C1 N4 V2(011) slab (space group Immm) | ML-r2SCAN | surface energy 0.77 J/m²